a triclinic CaGe₂O₅(100)/cubic CeO₂(111) stack was studied in ML-r2SCAN+rVV10 with HSE06 band edges, where its barrier height for holes going from CaGe₂O₅ to CeO₂ equals -0.74 eV.
NiPtF6 (P-31c) was studied in ML-r2SCAN+U, where its shear modulus of elasticity equals 35.0 GPa.
Within ML-r2SCAN+rVV10, amorphous Ge₀.₄₂As₀.₃₇S₀.₂₁ (remark: a learned potential made the glass) is found to have a gravimetric density of 4.49 g/cc.
Within ML-r2SCAN+rVV10 and HSE06, Ho2H4Se3Cl2O (P-1) is found to have an εs of 8.5.
Within ML-r2SCAN+rVV10, Bi(0001) on MoB(112) (α-MoB structure) (remark: this method failed a lab check) is found to have a work of separation of 1.17 J m-2.
KGdO2 (R-3m) was studied in an ML model of an optimally tuned hybrid with spin-orbit coupling, where its predicted E_gap equals 6.33 eV.
A Pb dopant on a Sn site in SnTiO₄ (I4₁md) was studied in ML-r2SCAN with HSE06 band edges (remark: further charges may be stable), where its transition level ε(+/0) measured from the VBM equals 0.49 eV.
Within ML-hybrid DFT (HSE06), Hg₄Nb₃SbO₁₄ (P2₁2₁2) is found to have a heat of formation of -1.62 eV atom⁻¹.
Within ML-r2SCAN+U, LaCa2O5 (Pbam) is found to have an electron effective mass of 5.4 m_e.
Within ML-r2SCAN+U, CaMg14NiO16 (P4/mmm) is found to have an effective mass (holes) of 4.1 m_e.
Within ML-DFT (r2SCAN), amorphous gallium oxynitride (N/(N+O) = 0.44) (remark: a learned potential made the glass) is found to have a static relative permittivity εr of 12.4.
PdV₂K₂Se₆ (Immm) was studied in ML-r2SCAN+rVV10, where its electron effective mass equals 2.49 m_e.
C₁₈H₂₀LiN₆O₈ (P1̄) was studied in ML-r2SCAN+rVV10, where its heat of formation equals -0.38 eV atom⁻¹.
Within ML-DFT (r2SCAN), Au₃In₂₁La₁₉Ca₅ (P3̄m1) is found to have a plasma frequency of 1.66 eV.
Within ML-r2SCAN+rVV10, P-62m TaN(11-20) on Fd-3m Fe(100), fit 3 (remark: this method failed a lab check) is found to have a work of separation of 3.28 J m-2.
C₂₄H₃₂MnN₈O₄Ti₂ (P1̄) was studied in ML-r2SCAN+rVV10, where its effective mass (holes) equals 26.1 m_e.
The (312̄) surface plane of Ag₂Ni (C2/m) was studied in ML-r2SCAN+rVV10, where its surface energy γ equals 1.36 J m-2.
Within ML-hybrid DFT (HSE06), Te vacancy in Ag2BeSnTe4 (I-4) (remark: further charges may be stable) is found to have a transition level ε(+/0) measured from the VBM of 0.02 eV.
Within ML-hybrid DFT (HSE06), Cs2WO4 (Pnma) (remark: without LO-TO splitting) is found to have a highest optical phonon frequency at Γ of 960 1/cm.
Au₃Nb₃N (Fd3̄m) was studied in ML-DFT (r2SCAN), where its compression modulus equals 212 GPa.
MgCa₄ (I4/mmm) was studied in ML-DFT (r2SCAN), where its shear modulus of elasticity equals 10.4 GPa.
The (331) surface of CdGa2O4 (Fd-3m) was studied in ML-RPBE, where its O adsorption energy (RPBE) equals 2.66 eV.
amorphous Si₀.₀₉As₀.₃₃Te₀.₃₂S₀.₂₆ was studied in ML-r2SCAN+D3 (remark: a learned potential made the glass), where its ΔE_form equals -0.09 eV atom⁻¹.
Within ML-r2SCAN+rVV10, the (10-2) surface of Bi3SiS6 (P-1) is found to have a VBM depth below vacuum of 5.37 eV.